Every entry in this file is a machine-learned estimate of what the listed functional would return, not a calculated or measured result. Some random noise has been added.

Based on surrogate r2SCAN, the minimum segregation energy (interface minus semiconductor interior, at the most favourable site) for an interface between HfGe2 and Si(001) containing a single Zr interstitial (remark: an idealized interface) is estimated at about -2.0 eV.
Here the segregation energy per dopant atom for the Zr_i defect sitting between the Li (bcc) film and the Si(001) surface (remark: an idealized interface) is given by surrogate r2SCAN as -0.4 eV.
Here the interfacial segregation energy for one W atom in an interstitial position at the junction of ZrGe2 and Ge(001) (remark: an idealized interface) is given by surrogate r2SCAN as -3.7 eV.
Surrogate r2SCAN | an interstitial Sc atom located at the Ge(001)/amorphous PrYO3 boundary (remark: an idealized interface; a learned potential made the glass) | best-site segregation energy (interface minus semiconductor interior) | -3.7 eV
The surrogate r2SCAN result for the solute segregation energy (energy with the dopant at its preferred interface site less that with it in the semiconductor) of a single Ag interstitial sitting between the Au2Ga film and the Si(110) surface (remark: an idealized interface) is -2.1 eV.
Property: dopant segregation energy (best interface site relative to the semiconductor interior, negative if the interface is preferred); system: the V3Si/Si(110) interface with Ga at a site normally held by Si (remark: an idealized interface); surrogate r2SCAN value: -0.9 eV.
For reference, the surrogate r2SCAN energy of segregation (dopant at the optimal interface site minus dopant in the semiconductor) for Se on the Si sublattice at the buried interface of NiSi-covered SiGe(001) (remark: an idealized interface) is -2.3 eV.
[surrogate r2SCAN] The interface segregation energy for the Zn_Si substitutional defect at the interface that SiGe(001) forms with Mo2C (remark: an idealized interface) is -1.3 eV.
Checked the surrogate r2SCAN best-site segregation energy (interface minus semiconductor interior) for substitutional Se sitting between the NbB2 (AlB2 type) film and the Si(110) surface (remark: an idealized interface) and got -2.00 eV.
With exchange and correlation described by surrogate r2SCAN, the interfacial segregation energy (energy at the preferred interface site, taking the semiconductor interior as zero) for an interface between V3Si and Si(110) containing Ge on a host lattice site (remark: an idealized interface) is about 0.1 eV.
The table lists the surrogate r2SCAN best-site segregation energy (interface minus semiconductor interior) for B at an interstitial site at the junction of Zr2Si and Si(111) (remark: an idealized interface) as about -4.3 eV.
Within the surrogate r2SCAN approximation, the energy of segregation (dopant at the optimal interface site minus dopant in the semiconductor) for substitutional Sn on the Si site sitting between the PdIn film and the SiGe(001) surface (remark: an idealized interface) takes the value -0.07 eV.
